# Neural-network predictions for materials that may not exist (not calculations)

When Lu2Ti6Co9Bi3Ru (space group P4mm) is calculated with ML-DFT (r2SCAN), the maximum spin moment within an atomic sphere is 1.38 Bohr magnetons.

We ran ML-r2SCAN+rVV10 with HSE06 band edges on rhombohedral RbYS2(0001) grown on tetragonal AgAuF4(110) and found that its CBO (film relative to the substrate) is 2.30 eV.

When Ge3O4 (space group P21/c) is calculated with ML-r2SCAN+rVV10 and r2SCAN, the conduction-band Fröhlich electron–phonon coupling constant is 1.47.

We ran ML-r2SCAN + SOC on C19H14SiAs (space group P-1) and found that its coefficient α of the linear-in-k spin splitting in the conduction band is 0.0000 eV Å.

When Ca2MnFe (space group Pnma) is calculated with ML-DFT (r2SCAN), the degree of spin polarization of the current is 21 %.

When Li2PtF6 (lithium hexafluoroplatinate(IV)) (space group P321) (at T = 300 K) is calculated with ML-DFT (r2SCAN), the lattice heat diffusivity is 0.64 mm²/s.

When Ba3Ga2Bi4 (space group C2/m) is calculated with ML-DFT (r2SCAN), the avg. Im ε_inter for λ from 800 to 2500 nm is 13.2.

We ran ML-r2SCAN+U shifted to the HSE06 gap on Y2BaNiO6 (space group P21/c) and found that its direct absorption onset at α = 10 μm⁻¹ is 3.14 eV.

When Gd2AsPO6 (space group P-3) is calculated with ML-r2SCAN+U, the ∂E_g/∂p is 38 meV/GPa.

When Tl2ZnCl4 (thallium tetrachlorozincate) (space group P21) is calculated with ML-r2SCAN shifted to the HSE06 gap + SOC, the Δn at 589 nm is 0.048.

When C7H8Cd2P4 (space group C2) is calculated with ML-DFT (r2SCAN), the r2SCAN band gap without spin-orbit coupling is 2.57 eV.

We ran ML-DFT (r2SCAN) on BaZnGa(BO3)2F (space group R3) and found that its cohesive energy is 5.71 eV per atom.